formula; space group; system; functional; remark; result
Lu2Rb3Se2Cl11; R-3c; -; ML-r2SCAN and r2SCAN+rVV10; -; ε∞ 3.19
amorphous Zn–Si–O–N (23 at.% Zn, 19.6 at.% Si, 48.3 at.% O and 9.2 at.% N); -; -; ML-DFT (r2SCAN); a learned potential made the glass; energy of formation -2.17 eV per atom
AgGe3; Pmm2; (010) surface; ML-DFT (r2SCAN); -; surface energy γ 0.67 J m⁻²
Pnma SrHfO3(001) on Fm-3m Ar(110); -; -; ML-r2SCAN+rVV10; this method failed a lab check; work of separation 0.21 J m⁻²
Er3Y3Se2SO18; I4_1cd; -; ML-r2SCAN+rVV10; -; electron effective mass 1.18 m_e
ZrSiSe contact to monolayer HfS2; -; -; ML-r2SCAN+rVV10; -; unrelaxed interfacial cleavage energy 0.25 J m⁻²
amorphous SbTeSe (atomic ratio Sb:Te:Se = 19:46:35); -; -; an ML model of a learned potential; -; density 5.50 g/cc
Ti3B2N2; R-3m; -; ML-DFT (r2SCAN); -; ΔHf -1.54 eV per atom